Please note that all values here are machine-learned estimates of the indicated method's results, not actual calculations or measurements. Some random noise has been added.

Result for an interface between Ni (fcc) and SiGe(110) containing substitutional B on the Si site (remark: an idealized interface), surrogate r2SCAN level, segregation energy per dopant atom: about -0.64 eV.
For an extra Hf atom between lattice sites at the plane of contact between Pb and Si(111) (remark: an idealized interface), we find the surrogate r2SCAN segregation energy to be -1.9 eV.
For the interfacial dopant segregation energy for a single Ge atom replacing Si where HfIr3 (relaxed from COD 1522740) meets Si(001) (remark: an idealized interface), the surrogate r2SCAN value is about -0.1 eV.
For the C interstitial at the interface of Mo8P5 on Ge(001) (remark: an idealized interface), the interfacial segregation energy (energy at the preferred interface site, taking the semiconductor interior as zero) at the surrogate r2SCAN level of theory is -2.74 eV.
Modelling Ti at an interstitial site located at the Si(001)/amorphous Sn0.6Zn0.4O1.6 boundary (remark: an idealized interface; a learned potential made the glass) with surrogate r2SCAN, one finds that the segregation energy per dopant atom is -2.27 eV.
The short answer is that the surrogate r2SCAN segregation energy (minimum dopant energy over interface sites minus its energy within the semiconductor) for Re on Si(110) with the Na_i defect at the interface (remark: an idealized interface) is -1.7 eV.
With exchange and correlation described by surrogate r2SCAN, the interfacial segregation energy (energy at the preferred interface site, taking the semiconductor interior as zero) for Al at an interstitial site at the buried interface of amorphous La2O3-covered Si(001) (remark: an idealized interface; a learned potential made the glass) is about -2.77 eV.
Surrogate r2SCAN predicts the segregation energy (dopant energy at the best interface site minus that inside the semiconductor) for the Ti/Si(110) interface with a single Ag interstitial (remark: an idealized interface) to be -2.41 eV.
Surrogate r2SCAN | an interface between TaGe2 and Si(110) containing the Be-on-Si substitution (remark: an idealized interface) | minimum segregation energy (interface minus semiconductor interior, at the most favourable site) | -1.6 eV
Checked the surrogate r2SCAN segregation energy (dopant energy at the best interface site minus that inside the semiconductor) for an interface between HfNi2Si2 and Si(001) containing the Se-on-Si substitution (remark: an idealized interface) and got -1.74 eV.
In surrogate r2SCAN, the dopant segregation energy (positive if the dopant prefers the semiconductor interior to every interface site) associated with vanadium at an interstitial site sitting between the TiN (rock salt) film and the Ge(110) surface (remark: an idealized interface) is about -4.1 eV.
Surrogate r2SCAN segregation energy per dopant atom for an extra S atom between lattice sites where CoSi2 meets Ge(110) (remark: an idealized interface): -1.0 eV.
Density functional theory with surrogate r2SCAN puts the segregation energy (negative when the best interface site is more stable than a site inside the semiconductor) for one Te atom in place of a host Si atom in the interfacial region of Sr/Si(110) (remark: an idealized interface) at -4.61 eV.
